Surrogate-model predictions

{"compound": "film of Rh(111) on brookite-type TiO₂(001)", "method": "estimated r2SCAN+rVV10", "remark": "this method failed a lab check: a work of adhesion's change between two substrates", "W_sep [J m-2]": 1.45}